# Surrogate-model predictions for materials that may not exist

formula	space group	case	functional	remark	result
BeSe(100)/Rh2O3(100) heterostructure	-	-	ML-r2SCAN+rVV10 with HSE06 band edges	-	VBO (BeSe relative to Rh2O3) 0.50 eV
LiSm2Te5Y	P2/c	-	ML-HSE06 hybrid DFT	4f levels left out	predicted energy band gap 1.16 eV
Cu2(OH3)2C12H12	P-3m1	(10-10) surface, from the bulk band edges	ML-r2SCAN+rVV10	-	valence band maximum below the vacuum level 4.41 eV
C30H20Cl2	P-1	-	ML-r2SCAN+rVV10	-	predicted energy band gap 1.85 eV
Li(110) on Ta-ended TaN(10−11) (tungsten carbide structure)	-	-	ML-r2SCAN+rVV10	this method failed a lab check	ideal work of separation (W_sep) 2.24 J/m^2
C10H12N2OS2	P-1	-	ML-r2SCAN+rVV10	-	me* 4.7 m_e
Ca2Pt3Sm3	P63/mcm	-	ML-r2SCAN meta-GGA	-	compression modulus 64 GPa
melt-quenched amorphous Ge12Se37Te51	-	-	ML-r2SCAN meta-GGA	a learned potential made the glass	static relative permittivity εr 20.5
Ba2MnSn2O8	C2/m	(100) surface	ML-r2SCAN+U	-	valence band maximum below the vacuum level 2.87 eV
Cu2MnTe2	Pnma	-	ML-HSE06 hybrid DFT	-	predicted energy band gap 1.24 eV
TiCr2/AlSb(110) stack	-	-	ML-r2SCAN with HSE06 band edges	this method failed a lab check	electron Schottky barrier 0.80 eV
Na2S5	P212121	-	ML-r2SCAN+rVV10	-	me* 1.88 m_e
interface of Si1−xGex (x = 0.65625) with Si grown on Si0.25Ge0.75(001)	-	-	ML-HSE06+SOC	this method failed a lab check	VBO (Si0.34375Ge0.65625 relative to Si) 0.33 eV
BaFe2S4	Fddd	-	ML-r2SCAN meta-GGA	-	electronic dielectric permittivity εel (r2SCAN meta-GGA) 6.47
Li5O6Pu	C2/m	-	ML-r2SCAN meta-GGA	-	effective mass of holes 2.60 m_e
melt-quenched amorphous Sn0.62W0.23In0.15O2.155	-	-	ML-r2SCAN+rVV10	a learned potential made the glass	dens. 6.63 g cm⁻³